Machine-learning estimates, not calculations

Q: What does ML-estimated r2SCAN+rVV10 give for Pm-3m FeNi3(110) on P2/c MgWO4(110) (remark: this method failed a lab check: work of separation)?
A: The work of separation is 1.54 J/m2.

Task: estimate the ML-estimated r2SCAN+rVV10 result for the CsCl-type HoRh(110)/hexagonal NbN(10-11) interface.
Answer: work of separation 3.31 J/m2